Surrogate-model predictions

| Crystal | Symmetry | System | Theory | Result |
|---|---|---|---|---|
| diamond cubic Si | Fd-3m | interstitial H next to interstitial Li | surrogate HSE06 hybrid DFT | binding energy (positive if they attract) (H_i(+1) + Li_i(+1) → H_i–Li_i(+2)) -0.31 eV |
| 4H-silicon carbide | - | C-site Re adjacent to Na at an interstitial site (Re<sub>C</sub>–Na<sub>i</sub>) | ML-HSE06 hybrid DFT | binding energy (positive if they attract) (Re_C(0) + Na_i(+1) → Re_C–Na_i(+1)) 0.6 eV |
| beta-silicon nitride | No. 176 | Si-site B adjacent to a native N interstitial (B<sub>Si</sub>–N<sub>i</sub>) | ML-HSE06 hybrid DFT | binding energy (positive if they attract) (B_Si(-1) + N_i(0) → B_Si–N_i(-1)) 1 eV |
| rutile tin dioxide | No. 136 | Sn-site Al adjacent to Sn-site La (AlSn–LaSn) | surrogate HSE06 hybrid DFT | binding energy (positive if they attract) (Al_Sn(0) + La_Sn(+1) → Al_Sn–La_Sn(+1)) 1.25 eV |
| hexagonal lanthanum oxide | No. 164 | La-site C adjacent to La-site Sn (CLa–SnLa) | ML-predicted HSE06 hybrid DFT | binding energy (positive if they attract) (C_La(+1) + Sn_La(+1) → C_La–Sn_La(+2)) 0.69 eV |
| magnesium oxide (MgO) | - | Mg monovacancy adjacent to F at an interstitial site (V<sub>Mg</sub>–F<sub>i</sub>) | estimated HSE06 hybrid DFT | binding energy (positive if they attract) (v_Mg(-2) + F_i(-1) → v_Mg–F_i(-3)) -0.46 eV |
| hexagonal boron nitride | - | B-site Ge adjacent to B-site Mo (GeB–MoB) | surrogate HSE06 hybrid DFT | binding energy (positive if they attract) (Ge_B(+1) + Mo_B(+1) → Ge_B–Mo_B(+2)) -0.46 eV |
| cubic scandium oxide | No. 206 | scandium divacancy (VSc–VSc) | ML-predicted HSE06 hybrid DFT | binding energy (positive if they attract) (v_Sc(-3) + v_Sc(-1) → v_Sc–v_Sc(-4)) 0.35 eV |
| aluminum nitride (AlN) | - | Al-site B adjacent to Al-site C (BAl–CAl) | estimated HSE06 hybrid DFT | binding energy (positive if they attract) (B_Al(+1) + C_Al(+1) → B_Al–C_Al(+2)) 0.67 eV |
| bixbyite yttrium oxide | - | Y-site Mg adjacent to O-site N (MgY–NO) | ML-HSE06 hybrid DFT | binding energy (positive if they attract) (between neutral defects) 1.59 eV |
| fluorite ceria | - | O-site C adjacent to O-site N (CO–NO) | estimated HSE06 hybrid DFT | binding energy (positive if they attract) (between neutral defects) 2.08 eV |
| rutile germanium dioxide | - | Ge-site Al adjacent to Ge-site Si (AlGe–SiGe) | ML-predicted HSE06 hybrid DFT | binding energy (positive if they attract) (Al_Ge(-1) + Si_Ge(0) → Al_Ge–Si_Ge(-1)) 0 eV |
| cuprite (cuprous oxide) | - | O-site C adjacent to Cu-site Ga (CO–GaCu) | estimated HSE06 hybrid DFT | binding energy (positive if they attract) (between neutral defects) 2.29 eV |
| tetragonal strontium titanate | No. 140 | Ti-site B adjacent to Na at an interstitial site (B<sub>Ti</sub>–Na<sub>i</sub>) | estimated HSE06 hybrid DFT | binding energy (positive if they attract) (Fermi level at the host's own trapped hole's level) 0.36 eV |
| HZO (HfZrO<sub>4</sub>) | No. 7 | Hf-site Ga adjacent to Zr-site Si (GaHf–SiZr), ordered alloy | surrogate HSE06 hybrid DFT | binding energy (positive if they attract) (between neutral defects) 0.77 eV |
| IGZO (InGaZnO<sub>4</sub>) | No. 10 | Zn-site Li adjacent to Ga-site Mn (LiZn–MnGa), ordered alloy | ML-estimated HSE06 hybrid DFT | binding energy (positive if they attract) (between neutral defects) 1.05 eV |
| zinc telluride (ZnTe) | - | Zn-site In adjacent to Zn-site P (InZn–PZn) | ML-predicted HSE06 hybrid DFT | binding energy (positive if they attract) (Fermi level at the valence band's top) -0.1 eV |
| theta-Al2O3 | C2/m | Cu on Al's site next to a vacancy of Al | ML-estimated HSE06 hybrid DFT | binding energy (positive if they attract) (between neutral defects) 0.58 eV |
| gallium arsenide (GaAs) | - | Ga-site Sb adjacent to vanadium at an interstitial site | ML-estimated HSE06 hybrid DFT | binding energy (positive if they attract) (Fermi level at the conduction band's bottom) 0.47 eV |
| α-quartz silica | - | Si-site Zr adjacent to Be at an interstitial site (Zr<sub>Si</sub>–Be<sub>i</sub>) | surrogate HSE06 hybrid DFT | binding energy (positive if they attract) (Zr_Si(-1) + Be_i(0) → Zr_Si–Be_i(-1)) 0.63 eV |
| cubic indium oxide | - | O-site F adjacent to Fe at an interstitial site (F<sub>O</sub>–Fe<sub>i</sub>) | estimated HSE06 hybrid DFT | binding energy (positive if they attract) (between neutral defects) 0.14 eV |
| anatase titanium dioxide | - | Ti-site Lu adjacent to O-site N (LuTi–NO) | ML-predicted HSE06 hybrid DFT | binding energy (positive if they attract) (Lu_Ti(-1) + N_O(+5) → Lu_Ti–N_O(+4)) 0.43 eV |
| germanium (Ge) | - | substitutional Sn adjacent to N at an interstitial site (Sn<sub>Ge</sub>–N<sub>i</sub>) | ML-HSE06 hybrid DFT | binding energy (positive if they attract) (Sn_Ge(0) + N_i(-1) → Sn_Ge–N_i(-1)) 0.08 eV |
| indium phosphide (InP) | - | P-site Cl adjacent to In-site Hf (ClP–HfIn) | ML-estimated HSE06 hybrid DFT | binding energy (positive if they attract) (Fermi level at the conduction band's bottom) 0.27 eV |